A fitted model's guesses (not calculations)

At the ML-r2SCAN with HSE06's shift level, amorphous La₀.₈₅Hf₀.₀₈Zr₀.₀₇O₁.₅₇₅ (remark: a learned potential made the glass; this method failed a lab check) shows a predicted optical band gap (Tauc) of 5.01 eV.